Machine-learning estimates, not calculations

| compound | functional | remark | work of separation [J/m²] |
|---|---|---|---|
| Pm3̄m LaPd₃(110) deposited on Fddd Ag₂SeO₄(011) | surrogate r²SCAN+rVV10 | this method failed a lab check: work of separation | 2.62 |